Rough figures, taken from calculations and perturbed at random.

Approximate HSE06 hybrid DFT ΔE (substituting for As in bulk In0.5Al0.5As, relative to the main interface site) for the N-on-As or N-on-P substitutional defect at the interface of In0.5Al0.5As on (001) InP (2D concentration of 1.43×10¹⁴ atoms per cm²): -0.22 eV.
Turning to the Si/Si1−xGex (x = 0.75) interface on a (001) Si0.5Ge0.5 substrate, the approximate HSE06+SOC ΔEc (Si0.25Ge0.75 relative to Si) amounts to 0.38 eV.
What does approximate r2SCAN meta-GGA give for the pairing energy (positive means attraction) for Al_Hf′ + Sr_Hf′′ ⇌ (Al_Hf-Sr_Hf)′′′ of a pair made of strontium incorporated on the hafnium sublattice and aluminum incorporated on the hafnium sublattice (SrHf–AlHf) in monoclinic hafnium oxide? 0.43 eV.
For the ΔE_seg (Si0.5Ge0.5 bulk → interface) of F as an interstitial at the interface of Si0.5Ge0.5 on Si(110) (1.19×10¹⁴ per cm²) (remark: the alloy is an ordered stand-in), approximate r2SCAN meta-GGA yields 0.0 eV.
